## amorphous Ge7Sb11As4S78
ML-r2SCAN+rVV10 results
remark: a learned potential made the glass
density: 2.81 g/cm³

## crystalline AlW gate on amorphous HfO<sub>2</sub>, interfacial oxygen 2 nm⁻²
ML-r2SCAN results
remark: a learned potential made the glass; this method failed a lab check
effective work function: 3.85 eV

## CaGa2O4 in Fd-3m
ML-r2SCAN results
mean electron effective mass: 0.32 m_e

## Al5Cd3Cu2N5O5 in P212121
ML-DD-r2SCANH with spin-orbit coupling results
estimated band gap: 2.50 eV

## amorphous 37P<sub>2</sub>O<sub>5</sub>-31.1Al<sub>2</sub>O<sub>3</sub>-31.9BaO (mol%)
ML-r2SCAN results
remark: a learned potential made the glass
static dielectric constant: 6.93

## Rb<sub>2</sub>InAlSn<sub>4</sub> in P2<sub>1</sub>
ML-HSE06 results
electronic permittivity: 17.0

## FeRu<sub>2</sub>B in Pnma, (210) surface
ML-RPBE results
adsorption energy of H by RPBE: -0.65 eV

## W<sub>3</sub>Cd gate on amorphous Al<sub>2</sub>O<sub>3</sub>, interfacial oxygen 2 nm⁻²
ML-r2SCAN results
remark: a learned potential made the glass
unrelaxed work of separation: 1.82 J/m²

## Cs2Rb2Ca4AsBr15 in Pna21
ML-r2SCAN+rVV10 and HSE06 results
electronic permittivity: 3.18

## Na2C13(BH4) in R3m, neutral Na vacancy, Na-rich
ML-r2SCAN results
formation energy: 1.16 eV

## BaAgSb in P6<sub>3</sub>/mmc, Sr substituting for Ag (Sr<sub>Ag</sub>)
ML-HSE06 results
remark: further charges may be stable
transition level above valence band (+1/0): 0.47 eV

## Pr2Te4Se11 in C2/c, (201) surface, from the bulk band edges
ML-HSE06 results
remark: 4f levels left out
ionization energy: 5.58 eV